Estimates for ideal, clean interfaces

[ML-predicted r2SCAN+rVV10] Cu(111) coating on Ti-terminated Ti2AlN(0001) (remark: this method has passed no lab check, and failed one on pairs that react): ideal work of separation (W_sep) = 4.5 J/m^2
[ML-predicted r2SCAN+rVV10] CuPd(110) on TiSi2(111) (C54 structure) (remark: this method has passed no lab check, and failed one on pairs that react): ideal work of separation (W_sep) = 3.4 J/m^2
[ML-predicted r2SCAN+rVV10] NbAs2(10-1) [C2/m]/TaAs2(20-1) [C2/m]: separation work = 1.4 J/m^2
[ML-predicted r2SCAN+rVV10] Ti2O(0001) [P-3m1]/SiC(111)B [F-43m] (remark: this method failed a lab check: work of separation): separation work = 6.6 J/m^2
[ML-predicted r2SCAN+rVV10] Pb(001) coating on LaPO4(010) (remark: this method failed a lab check: a work of adhesion's change between two substrates): ideal work of separation (W_sep) = 0.3 J/m^2
[ML-predicted r2SCAN+rVV10] Co2MnAl(100) [Fm-3m]/MnIr(112) [P4/mmm]: separation work = 4.2 J/m^2
[ML-predicted r2SCAN+rVV10] MgAu(110) [Pm-3m]/YGe(001) [Cmcm]: separation work = 1.6 J/m^2
[ML-predicted r2SCAN+rVV10] Cmce Ga(111) on I4/m Ti5Te4(100): separation work = 0.8 J/m^2
[ML-predicted r2SCAN+rVV10] F-43m NiMnSb(110) on R-3 ZnTiO3(10-14) (remark: this method failed a lab check: work of separation): separation work = 1.3 J/m^2
[ML-predicted r2SCAN+rVV10] Pm(0001) [P63/mmc]/NdGa2(10-11) [P6/mmm]: separation work = 2.3 J/m^2
[ML-predicted r2SCAN+rVV10] I4/mmm TiGa3(101) on Fm-3m Ir2P(100): separation work = 4.8 J/m^2
[ML-predicted r2SCAN+rVV10] TiAl(110) [P4/mmm]/V3B2(110) [P4/mbm]: separation work = 4.5 J/m^2
[ML-predicted r2SCAN+rVV10] Ti2GaC(0001) [P63/mmc]/SrF2(111) [Fm-3m] (remark: this method failed a lab check: work of separation): separation work = 0.9 J/m^2
[ML-predicted r2SCAN+rVV10] InGaP2(100) [P-4m2] [zincblende (110)]/FeAs2(101) [Pnnm]: separation work = 1.4 J/m^2
[ML-predicted r2SCAN+rVV10] MgAu(110) [Pm-3m]/Ta3B2(100) [P4/mbm]: separation work = 2.8 J/m^2
[ML-predicted r2SCAN+rVV10] Nd2O2Se(0001) [P-3m1]/ZrO2(111) [Fm-3m]: separation work = 1.6 J/m^2
[ML-predicted r2SCAN+rVV10] Ir(001) coating on ZrC(001) (remark: this method has passed no lab check, and failed one on pairs that react): ideal work of separation (W_sep) = 3.9 J/m^2
[ML-predicted r2SCAN+rVV10] Ag(100) [Fm-3m]/Ge(111) [Fd-3m] (remark: this method failed a lab check: work of separation): separation work = 1.9 J/m^2
[ML-predicted r2SCAN+rVV10] Sc(0001) coating on Ni2Si(101) (remark: this method has passed no lab check, and failed one on pairs that react): ideal work of separation (W_sep) = 4 J/m^2
[ML-predicted r2SCAN+rVV10] Ca4Bi2O(001) [I4/mmm]/GeSe(100) [Pnma]: separation work = 0.7 J/m^2
[ML-predicted r2SCAN+rVV10] Fm-3m Ag(100) on P63/mmc ScTe(10-10): separation work = 0.8 J/m^2
[ML-predicted r2SCAN+rVV10] Im-3m Mo(110) on I41/amd Sn(101): separation work = 3 J/m^2
[ML-predicted r2SCAN+rVV10] GaP(110) [F-43m]/LaSeF(10-10) [P63/mmc]: separation work = 0.6 J/m^2
[ML-predicted r2SCAN+rVV10] Pm-3m TiRu(100) on Fd-3m ZnRh2O4(100) (remark: this method failed a lab check: work of separation): separation work = 5.9 J/m^2